Formula; Space group; Method; Result
monoclinic In₃Cu₂(20-3) surface; C2/m; ML-DFT-r2SCAN; work function 4.15 eV
monoclinic Sc₂OsCa; P2₁/m; ML-r²SCAN+rVV10; shear modulus 23.3 GPa